# Neural-network predictions for real and hypothetical materials

[ML-r2SCAN shifted to the HSE06 gap with spin–orbit coupling] Ag4YAc3O8 (silver yttrium actinium oxide) (R-3m, #166): refractive index at 589 nm (along c) = 2.07
[ML-r2SCAN meta-GGA] Th4AlGe (thorium aluminum germanide) (I422, #97): net magnetic moment = 0.000 μB/atom